Machine-learning estimates, not calculations

At the surrogate r2SCAN+rVV10 level, the cubic Nb3Ge(110)/ferroelectric orthorhombic ZrO2(110) interface (remark: this method failed a lab check: work of separation) shows a work of separation per unit area of 2.5 J/m^2.